Estimates, from a fitted model

Columns: ML-estimated fundamental band gap [electron volts]; ML-estimated volume per atom [Å³ per atom]; ML-estimated Debye temperature θ_D [K]
Rb4Ca3Hf2Se7S2 = 2.55 29.5 201
InAs0.88P0.12 = 0.46 27.6 248
As0.1P0.9 = 0.39 19.95 303
trigonal Cs3Sb0.21Bi1.79Cl9 (#150) = 3.01 33.6 140
Zn2.85GaCo0.15AgO5 = 2.71 12.32 360
Cu2GeS2.8Se0.2 = 1.56 18.78 320
I3CSCl = 2.24 33.0 116
GdErH6 = 2.44 9.80 401
CaGdO3 = 4.52 14.40 401
orthorhombic Nd2SiS5 (#55) = 2.63 21.7 307
K2Y2Ti3O10 = 3.37 12.63 545
As(NH3)3F5 = 6.34 9.06 297
La4InSbO9 = 3.72 16.18 348
Si0.06Ti1.94Cu9B6O22 = 2.54 10.61 482
tetragonal LiMgPS4 (#82) = 3.52 21.0 320
Ho4Ti(SO)4 = 0.99 17.08 328
Rb2OsF6 = 2.11 16.54 202
Li2Ga2SiSe6 = 3.11 23.4 245
monoclinic CoC4I2O2 (#15) = 2.77 22.9 166
Ni2GdInSe4.5S0.5 = 0.86 21.3 231
K6SeI4 = 3.61 42.1 144
Co0.4Ga1.6O3 = 3.39 10.37 560
Sr2BP2AuCl4 = 2.32 24.1 208
I3La2N = 3.36 33.8 144